orthorhombic Ba8O4S3Se (space group No. 36) by ML-r2SCAN+rVV10 -> hole mass (along c) 1.96 m_e
orthorhombic Mg3SeTe2 (space group No. 36) by ML-r2SCAN+rVV10 -> hole mass (along c) 1.66 m_e